Estimates from a network trained on simulations for possibly hypothetical materials.

SrIn2As2O7 [R32] | ML-r²SCAN | hole eff. mass (ab plane): 7.3 m_e
CdIn2Cl2Br6 [P-3] | ML-r²SCAN+U+rVV10 | hole eff. mass (ab plane): 3.9 m_e
Cs2Rb2Ga2SiGe [P63/mmc] | ML-r²SCAN+rVV10 | hole eff. mass (ab plane): 1.18 m_e
Ag4MgF6 [P4/mnc] | ML-r²SCAN | hole eff. mass (ab plane): 4.7 m_e
K4ZnSe3 [P4/ncc] | ML-r²SCAN+rVV10 | hole eff. mass (ab plane): 5.8 m_e
Cs2HTa3O9 [P63/m] | ML-r²SCAN | hole eff. mass (ab plane): 6.2 m_e
Na2CaF4 [I4/mmm] | ML-r²SCAN | hole eff. mass (ab plane): 6.1 m_e
AgTeOF3 [P42/n] | ML-r²SCAN | hole eff. mass (ab plane): 6.2 m_e
Ni6VF12 [R-3] | ML-r²SCAN | hole eff. mass (ab plane): 31.0 m_e
KInCaCl6 [P-31c] | ML-r²SCAN+rVV10 | hole eff. mass (ab plane): 16.6 m_e
RbAsSeO6 [P312] | ML-r²SCAN | hole eff. mass (ab plane): 10.0 m_e
Y2Cs2SeS3 [P3m1] | ML-r²SCAN+rVV10 | hole eff. mass (ab plane): 0.81 m_e
TlBeSbCl6 [P312] | ML-r²SCAN+rVV10 | hole eff. mass (ab plane): 2.89 m_e
ZnMgTi2O6 [R3] | ML-r²SCAN | hole eff. mass (ab plane): 2.97 m_e
Pb2VBr6 [R-3] | ML-r²SCAN+U+rVV10 | hole eff. mass (ab plane): 7.7 m_e
ScPbO3 [P-31m] | ML-r²SCAN | hole eff. mass (ab plane): 2.14 m_e
Hg22H28N6O9 [R3m] | ML-r²SCAN+rVV10 | hole eff. mass (ab plane): 1.58 m_e
GeSb2S4 [R3m] | ML-r²SCAN+rVV10 | hole eff. mass (ab plane): 0.55 m_e
MgGe(BO3)2 [R-3] | ML-r²SCAN | hole eff. mass (ab plane): 2.52 m_e
Rb2USe4 [I4/mmm] | ML-r²SCAN+rVV10 | hole eff. mass (ab plane): 0.75 m_e
Sr4PbO6 [R-3c] | ML-r²SCAN | hole eff. mass (ab plane): 4.2 m_e
NaTlBr4 [I-4] | ML-r²SCAN+rVV10 | hole eff. mass (ab plane): 3.7 m_e
Pb5OSe4 [I4] | ML-r²SCAN+rVV10 | hole eff. mass (ab plane): 0.41 m_e
RbLuPtTeO7 [R3] | ML-r²SCAN | hole eff. mass (ab plane): 4.6 m_e
Ba3Te2O9 [R-3m] | ML-r²SCAN | hole eff. mass (ab plane): 2.36 m_e
CdGa4Sb4Se [R3m] | ML-r²SCAN+rVV10 | hole eff. mass (ab plane): 0.234 m_e
MnSn3F8 [R-3m] | ML-r²SCAN+rVV10 | hole eff. mass (ab plane): 3.5 m_e
NaCoSe2 [I4/mcm] | ML-r²SCAN | hole eff. mass (ab plane): 1.32 m_e
Na2PdF6 [P42/mnm] | ML-r²SCAN | hole eff. mass (ab plane): 8.3 m_e
Mg2LaCu2NbO8 [I4/mcm] | ML-r²SCAN | hole eff. mass (ab plane): 0.97 m_e
Cs4TeSe [P4/mmm] | ML-r²SCAN+rVV10 | hole eff. mass (ab plane): 3.01 m_e
RbTlCr2O8 [P-3] | ML-r²SCAN | hole eff. mass (ab plane): 4.2 m_e